Estimates, from a fitted model

# ML-estimated room-temperature resistivity [μΩ cm]; ML-estimated average volume per atom [Å³/atom]; ML-estimated melting point [kelvin]
AlB: 4.68 10.4 1506
Sc2Co2Fe15: 40.0 12.9 1538
NiTi2Pt4: 51 14.4 1836